ML-r²SCAN+rVV10 predicts that a neutral O monovacancy in Fe4C13O12Se4 [No. 2] (O-rich) has an E_f of 4.94 eV.